formula & space group & system & method & remark & result \\
\hline
tetragonal PdLi$_2$F$_6$ & P4$_2$/mnm & - & ML-DFT-r2SCAN & - & mean electron mass 3.7 m_e \\
Bi-II & - & dilute solid solution of niobium & ML-r2SCAN+rVV10 & - & heat of solution from its element 2.03 eV \\
Sr2NiPtO6 & P21/c & - & ML-r2SCAN+U & - & estimated band gap 0.00 eV \\
SiO$_2$/HfO$_2$ (amorphous, oxide dipole layer with Be/Mo = 50/50) & - & - & ML-DFT-r2SCAN & a learned potential made the glass; this method failed a lab check; the HfO2 is largely crystalline & threshold shift -0.020 V \\
Ga4As2P4SN12 & P-1 & N and S on each other's sites, charge: 0 & ML-DFT-r2SCAN & - & energy to exchange two nearby atoms 2.15 eV \\
monolayer HfSe2 on HfTe2 & - & - & ML-r2SCAN+rVV10 & - & unrelaxed work of separation 0.23 J/m² \\
rhombohedral Cr$_3$AlCo$_2$Se$_2$S$_6$ & R-3m & (0001) facet & ML-r2SCAN+rVV10 & - & ionization energy 5.56 eV \\
Bi(0001)/corundum-type In$_2$O$_3$(01−12) & - & - & ML-r2SCAN+rVV10 with HSE06 band edges & - & electron barrier 0.05 eV \\
orthorhombic La$_2$AgRbSe$_4$ & Cmcm & - & ML-DFT-HSE06 & - & estimated band gap 2.12 eV \\
orthorhombic Rh$_2$MnP & Cmcm & - & ML-DFT-r2SCAN & - & estimated band gap 0.00 eV \\
La$_2$Zr$_2$O$_7$(110)/orthorhombic BaTiO$_3$(100) heterojunction & - & - & ML-r2SCAN+rVV10 with HSE06 band edges & - & valence offset (film less substrate) -0.10 eV \\
MgTe$_{0.1875}$S$_{0.8125}$/Ga$_{0.125}$In$_{0.875}$As interface on GaSb(110) & - & - & ML-HSE06+SOC & this method failed a lab check & hole barrier from the first layer into the second -1.23 eV \\